Estimated by a model fitted to DFT

{"compound": "I41md TaAs(103) on P63/mmc Lu(10-10)", "method": "ML-estimated r2SCAN+rVV10", "work of separation [J/m²]": 3.01}
{"compound": "TmIn3(100) [Pm-3m]/NbAs(101) [I41md] interface", "method": "ML-estimated r2SCAN+rVV10", "work of separation [J/m²]": 2.33}
{"compound": "TbHg(100) [Pm-3m]/ZnIn2Se4(100) [I-4] interface", "method": "ML-estimated r2SCAN+rVV10", "remark": "this method failed a lab check: work of separation", "work of separation [J/m²]": 2.49}
{"compound": "Sr2Ge(100) [Pnma]/GdAlO3(110) [Pnma] interface", "method": "ML-estimated r2SCAN+rVV10", "work of separation [J/m²]": 1.4}
{"compound": "SrF2(110) [Fm-3m]/Cu3TaTe4(110) [P-43m] interface", "method": "ML-estimated r2SCAN+rVV10", "work of separation [J/m²]": 0.47}
{"compound": "TiGa3(101) [I4/mmm]/CaAg(111) [Cmcm] interface", "method": "ML-estimated r2SCAN+rVV10", "work of separation [J/m²]": 1.91}
{"compound": "Ru2B3(10-12) [P63/mmc]/PdSi(011) [Pnma] interface", "method": "ML-estimated r2SCAN+rVV10", "work of separation [J/m²]": 3.23}
{"compound": "Ta2Ni(110) [I4/mcm]/CoSi2(111) [Fm-3m] interface", "method": "ML-estimated r2SCAN+rVV10", "work of separation [J/m²]": 4.54}